Approximate values from a learned model for real and hypothetical materials

[ML-DFT-r2SCAN] La3AuAl2 in Amm2, orthorhombic: reflectivity (550 nm) = 59.8 %
[ML-DFT-r2SCAN] Y2Al16Ge in P-3m1, trigonal: reflectivity (550 nm) = 79.5 %
[ML-DFT-r2SCAN] MoReSi2 in P-6m2: reflectivity (550 nm) = 46.1 %
[ML-DFT-r2SCAN] Y2PdPt4Mn3 in P-4m2, tetragonal: reflectivity (550 nm) = 52.5 %